1. Mg3Te2Se (space group Cc, #9), nitrogen replacing tellurium (N_{Te}): ML-r²SCAN+rVV10 with HSE06 band edges (remark: further charges may be stable) E(0/1-) - E_VBM 0.50 eV
2. Ba3As2O8 (space group R-3m, #166), oxygen self-interstitial (O_{i}): ML-r²SCAN with HSE06 band edges (remark: further charges may be stable) E(0/1-) - E_VBM 3.18 eV
3. CdGaSbSe (space group R3m, #160), nitrogen replacing antimony (N_{Sb}): ML-DD-RSH-CAM (remark: further charges may be stable) E(0/1-) - E_VBM 1.04 eV
4. Sr6CaSi(BO3)6 (space group R-3, #148), fluorine replacing oxygen (F_{O}): ML-hybrid DFT (HSE06) (remark: further charges may be stable) E(0/1-) - E_VBM 5.39 eV
5. C (space group Fd-3m), B on C's site: ML-r²SCAN with HSE06 band edges (remark: further charges may be stable) E(0/1-) - E_VBM 0.64 eV
6. YVO4 (space group Cmcm), Fe on V's site: ML-DD-RSH-CAM (remark: further charges may be stable) E(0/1-) - E_VBM 3.28 eV
7. strontium tin sulfide (SrSn3S4) (space group Pm, #6), oxygen replacing sulfur (O_{S}): ML-r²SCAN+rVV10 with HSE06 band edges (remark: further charges may be stable) E(0/1-) - E_VBM 1.20 eV
8. palladium tin sulfide (Pd2SnS6) (space group C2/m, #12), palladium vacancy (V_{Pd}): ML-r²SCAN+rVV10 with HSE06 band edges (remark: further charges may be stable) E(0/1-) - E_VBM 1.09 eV